ML-r2SCAN meta-GGA gives SrAg$_4$Si$_3$O$_9$ [Ama2] a bulk modulus (K) of 90 GPa.
ML-r2SCAN meta-GGA predicts that In$_5$PdNiSc [Imm2] has a bulk modulus (K) of 84 GPa.
ML-r2SCAN meta-GGA gives FeRh$_4$Hf$_5$ [I4/mmm] a bulk modulus (K) of 183 GPa.
ML-r2SCAN meta-GGA predicts that Cu$_3$PtHf$_2$ [P4mm] has a bulk modulus (K) of 167 GPa.
ML-r2SCAN meta-GGA gives SrAg2Zn10 [Fmmm] a bulk modulus (K) of 77 GPa.
ML-r2SCAN meta-GGA gives Al$_2$Fe$_6$Zr$_3$Hf [Cm] a bulk modulus (K) of 127 GPa.
ML-r2SCAN meta-GGA predicts that Ga$_3$ZnPt$_2$Sc$_2$ [Cm] has a bulk modulus (K) of 122 GPa.
ML-r2SCAN+rVV10 gives C9H10As4O3 [P-1] a bulk modulus (K) of 10 GPa.